Properties predicted by machine learning for materials that may not exist:

| Compound | Space group | Functional | Remark | ω_max(Γ) [cm^-1] |
|---|---|---|---|---|
| B2BaO8P2 | R-3 | ML-r2SCAN+U | without LO-TO splitting | 1304 |
| CaO6SeZr | P-31c | ML-r²SCAN | without LO-TO splitting | 714 |
| SrNi3Ti4O12 | P2 | ML-r²SCAN | without LO-TO splitting | 773 |
| BaCd3O8Sr4 | I-4m2 | ML-r²SCAN | without LO-TO splitting | 475 |
| Cr4O12Sr2Ti | C2/m | ML-r2SCAN+U | without LO-TO splitting | 739 |
| BaPt | R-3m | ML-r²SCAN | without LO-TO splitting | 123 |
| rubidium tantalate | Fd-3m | ML-r²SCAN | without LO-TO splitting | 875 |
| Rb3Ba2PaO6 | C2/m | ML-r²SCAN | without LO-TO splitting | 539 |
| Cs4KNbO5 | P-1 | ML-r²SCAN | without LO-TO splitting | 745 |
| Ag2Ga2MgO10Zn5 | R-3m | ML-r²SCAN | without LO-TO splitting | 684 |
| Al4CdMgO12Ti2 | C2/c | ML-r²SCAN | without LO-TO splitting | 871 |
| FO2Tl | Cc | ML-r²SCAN | without LO-TO splitting | 1151 |
| As2Ir3Pu | P6/mmm | ML-r²SCAN | without LO-TO splitting | 268 |
| CaCdS2 | P3m1 | ML-r2SCAN+rVV10 | without LO-TO splitting | 308 |
| Fe8Ga2Ge | C2/m | ML-r²SCAN | without LO-TO splitting | 299 |
| BaF8In2 | C2/c | ML-r²SCAN | without LO-TO splitting | 524 |